1. Pt(111)/ML PdSe2: ML-r2SCAN+rVV10 unrelaxed separation energy per unit area 1.78 J/m2
2. Ag(110)/ML SnSe2: ML-r2SCAN+rVV10 unrelaxed separation energy per unit area 1.09 J/m2
3. Ta2Se/ML GaSe: ML-r2SCAN+rVV10 unrelaxed separation energy per unit area 0.28 J/m2
4. monolayer WSSe (S side down) on Al(110): ML-r2SCAN+rVV10 unrelaxed separation energy per unit area 0.59 J/m2